Estimates for ideal, clean interfaces

{"compound": "film of bcc Cr(111) on trigonal SnS2(0001)", "method": "ML-predicted r²SCAN+rVV10", "remark": "this method failed a lab check: work of separation", "work per unit area to separate the interface into two free surfaces [J/m²]": 3.58}
{"compound": "C2 Ni5Ge3(110) on F-43m BP(111)A", "method": "ML-predicted r²SCAN+rVV10", "remark": "this method failed a lab check: work of separation", "work per unit area to separate the interface into two free surfaces [J/m²]": 3.43}